Output of a DFT surrogate for possibly hypothetical materials:

With ML-r2SCAN meta-GGA, we obtain for InVRh2 (space group Fm-3m) an estimated electronic band gap of 0.00 eV. Calculations on Fr4LiAg2F13 (space group P21/c) (at 300 K) with ML-r2SCAN meta-GGA yield an isotopically pure lattice thermal conductivity of 0.56 W/(m·K). Calculations on tetragonal NaBa₃SrSiS₄ (space group I-4, #82) with ML-HSE06 hybrid DFT yield an estimated electronic band gap of 2.04 eV. With ML-r²SCAN+rVV10, we obtain for two-layer VCl₂ (remark: this method failed a lab check) an ideal work of separation of 0.203 J/m2.